Task: estimate the ML-r²SCAN result for a (21-34)-oriented surface of gadolinium bismuth oxide (GdBi3O6) [R-3] (from the bulk band edges).
Answer: ionization energy 4.77 eV

Task: estimate the ML-HSE result for a Ga2In4SiGe4S11(010) slab [P1] (from the bulk band edges).
Answer: ionization energy 5.68 eV

Q: What does ML-HSE give for the (001) surface of BaGe(AsO4)2 [C2/m] (from the bulk band edges)?
A: The ionization energy is 5.35 eV.

Q: What does ML-HSE give for a (14-50)-oriented surface of scandium iron oxide (Sc3FeO6) [R-3] (from the bulk band edges)?
A: The ionization energy is 6.42 eV.

Q: What does ML-r²SCAN give for an Al2Cs2Si3Se10(010) slab [Fdd2] (from the bulk band edges)?
A: The ionization energy is 5.70 eV.

Task: estimate the ML-r²SCAN+U result for the (110) surface of Ca2Mn2SnO8 [C2/m] (from the bulk band edges).
Answer: ionization energy 5.86 eV

Q: What does ML-r²SCAN give for a (102)-oriented surface of mercury phosphide (HgP8) [P4/mbm] (from the bulk band edges)?
A: The ionization energy is 5.30 eV.

Q: What does ML-r²SCAN give for a (100)-oriented surface of francium platinum antimonide (Fr2PtSb2) [Cmcm] (from the bulk band edges)?
A: The ionization energy is 2.74 eV.

Task: estimate the ML-HSE result for a GeRuS(103) slab [Pmn21] (from the bulk band edges).
Answer: ionization energy 5.35 eV

Task: estimate the ML-HSE result for the (111) surface of Zr3TiSn4O12 [P1] (from the bulk band edges).
Answer: ionization energy 5.70 eV

Task: estimate the ML-HSE result for an AlKSiAs2(10-10) slab [P63mc] (from the bulk band edges).
Answer: ionization energy 3.52 eV

Q: What does ML-HSE give for the (10-1) surface of SbSeF [P2/m] (from the bulk band edges)?
A: The ionization energy is 5.60 eV.

Task: estimate the ML-r²SCAN result for a (10-1)-oriented surface of titanium tantalum vanadium oxide (Ti3TaVO11) [P21/m] (from the bulk band edges).
Answer: ionization energy 7.88 eV

Q: What does ML-HSE give for a BaO2C2N2(100) slab [C2/c] (from the bulk band edges)?
A: The ionization energy is 6.85 eV.

Q: What does ML-HSE give for a GdFeO3-type AlErO3(101) slab (from the bulk band edges) (remark: 4f levels left out)?
A: The ionization energy is 7.57 eV.

Task: estimate the ML-HSE result for a (10-10)-oriented surface of barium beryllium tungsten nitride (BaBe2WN4) [P31c] (from the bulk band edges).
Answer: ionization energy 4.28 eV